Rough figures, taken from calculations and perturbed at random

| formula | space group | case | method | remark | result |
|---|---|---|---|---|---|
| bixbyite scandium oxide | - | hydrogen-hydrogen pair (H_i–H_i) | approximate hybrid DFT (HSE06) | - | binding energy (positive if they attract) (H_i(+1) + H_i(+1) → H_i–H_i(+2)) -0.26 eV |
| zinc-blende ZnS | F-43m, cubic | tantalum hopping between interstitial positions, net charge +4, unpaired electrons: 1 | approximate hybrid DFT (HSE06) | In r2SCAN a form with the displaced host atom further from the guest, or the host further rearranged, lies up to 0.2 eV below the lowest compact form | migration barrier (in all three dimensions) 1.15 eV |
| rock-salt magnesium oxide | Fm-3m, cubic | vacancy-assisted diffusion of substitutional nitrogen on oxygen sites, singly negative | approximate DFT (r2SCAN) | - | migration barrier (in all three dimensions) 5.43 eV |
| 4H-silicon carbide | - | carbon-carbon pair (C_i–C_i) | approximate hybrid DFT (HSE06) | - | transition level below conduction band (+1/0) 2.47 eV |
| monoclinic HfO2 | P21/c | C on O's site next to N on O's site | approximate hybrid DFT (HSE06) | the host may rearrange around C_O–N_O(+5); a level of C_O–N_O may be missing | transition level below conduction band (+5/+3) 3.47 eV |
| low quartz (silica) | - | gallium-potassium pair (Ga_Si–K_i) | approximate hybrid DFT (HSE06) | - | binding energy (positive if they attract) (between neutral defects) 7.09 eV |
| wurtzite gallium nitride | P63mc, hexagonal | aluminum-vacancy pair (Al_Ga–V_Ga) | approximate hybrid DFT (HSE06) | - | transition level above valence band (-1/-2) 2.04 eV |
| zircon-type hafnium silicate | I41/amd, tetragonal | titanium hopping between interstitial positions, doubly positive, unpaired electrons: 2 | approximate DFT (r2SCAN) | - | migration barrier (along [0 0 1]) 0.15 eV |